# Output of a DFT surrogate for real and hypothetical materials

compound & functional & remark & barrier height Φ$_{Bn}$ [eV] \\
\hline
Al(100) contact to monolayer HfS$_2$ & ML-r²SCAN+rVV10 with HSE06 band edges & this method failed a lab check & 0.31 \\
monolayer BiOI on Sn(101) & ML-r²SCAN+rVV10 with HSE06 band edges & this method failed a lab check & -0.37 \\
TiC(100) contact to monolayer GaS & ML-r²SCAN+rVV10 with HSE06 band edges & this method failed a lab check & 0.73 \\
monolayer Bi2Te3 on Sn(101) & ML-r²SCAN+rVV10 with HSE06 band edges & this method failed a lab check & -0.65 \\
monolayer ZrS2 on NbS2 & ML-r²SCAN+rVV10 with HSE06 band edges & this method failed a lab check & 1.13 \\
ZrSiSe contact to monolayer ZrNCl & ML-r²SCAN+rVV10 with HSE06 band edges & this method failed a lab check & 0.37 \\
monolayer BiOCl on ZrSiTe & ML-r²SCAN+rVV10 with HSE06 band edges & this method failed a lab check & 0.21 \\
monolayer MoSe2 on Bi(0001) & ML-r²SCAN+rVV10 with HSE06 band edges & this method failed a lab check & 0.30 \\
Ta(110) contact to monolayer ZrS$_2$ & ML-r²SCAN+rVV10 with HSE06 band edges & this method failed a lab check & 0.66 \\
Cu$_3$Au(111) contact to monolayer InSe & ML-r²SCAN+rVV10 with HSE06 band edges & this method failed a lab check & 0.28 \\
Rh(111) contact to monolayer WSSe (S side down) & ML-r²SCAN+rVV10 with HSE06 band edges & this method failed a lab check & 0.80 \\
CuZn(110) contact to monolayer BiOCl & ML-r²SCAN+rVV10 with HSE06 band edges & this method failed a lab check & -0.12 \\
Sn(100) contact to monolayer SnSe & ML-r²SCAN+rVV10 with HSE06 band edges & this method failed a lab check & 0.72 \\
Ru(10$\bar{1}$1) contact to monolayer WSSe (S side down) & ML-r²SCAN+rVV10 with HSE06 band edges & this method failed a lab check & 0.74 \\
graphite contact to monolayer PtTe$_2$ & ML-r²SCAN+rVV10 with HSE06 band edges & this method failed a lab check & 0.63 \\
monolayer HfS2 on Cu(111) & ML-r²SCAN+rVV10 with HSE06 band edges & this method failed a lab check & 0.25 \\
monolayer PdSe2 on CuZn(110) & ML-r²SCAN+rVV10 with HSE06 band edges & this method failed a lab check & 0.94 \\
CoSi$_2$(111) contact to monolayer ZrS$_2$ & ML-r²SCAN+rVV10 with HSE06 band edges & this method failed a lab check & 0.40 \\
Sb(01$\bar{1}$2) contact to monolayer α-In$_2$Se$_3$ (tetrahedral In down) & ML-r²SCAN+rVV10 with HSE06 band edges & this method failed a lab check & 0.35 \\
graphite contact to monolayer GeS & ML-r²SCAN+rVV10 with HSE06 band edges & this method failed a lab check & 1.55 \\
monolayer HfS2 on ZrN(100) & ML-r²SCAN+rVV10 with HSE06 band edges & this method failed a lab check & 0.22 \\
TiN(100) contact to monolayer α-In$_2$Se$_3$ (tetrahedral In down) & ML-r²SCAN+rVV10 with HSE06 band edges & this method failed a lab check & -0.11 \\
Hf(0001) contact to monolayer ZrSe$_2$ & ML-r²SCAN+rVV10 with HSE06 band edges & this method failed a lab check & 0.36 \\
NiTe$_2$ contact to monolayer SnS & ML-r²SCAN+rVV10 with HSE06 band edges & this method failed a lab check & 1.24 \\
monolayer antimonene on Tl(0001) & ML-r²SCAN+rVV10 with HSE06 band edges & this method failed a lab check & 0.55 \\
monolayer Bi2Se3 on ZrN(100) & ML-r²SCAN+rVV10 with HSE06 band edges & this method failed a lab check & -0.89 \\
TaC(100) contact to monolayer HfS$_2$ & ML-r²SCAN+rVV10 with HSE06 band edges & this method failed a lab check & 0.25 \\
Ni(111) contact to monolayer PtSe$_2$ & ML-r²SCAN+rVV10 with HSE06 band edges & this method failed a lab check & 1.12 \\
In(001) contact to monolayer MoS$_2$ & ML-r²SCAN+rVV10 with HSE06 band edges & this method failed a lab check & 0.34 \\
TaN(110) contact to monolayer GaS & ML-r²SCAN+rVV10 with HSE06 band edges & this method failed a lab check & 1.17 \\
Ti$_2$CCl$_2$ contact to monolayer PtTe$_2$ & ML-r²SCAN+rVV10 with HSE06 band edges & this method failed a lab check & 0.76 \\
Sb(0001) contact to monolayer GaSe & ML-r²SCAN+rVV10 with HSE06 band edges & this method failed a lab check & 0.80 \\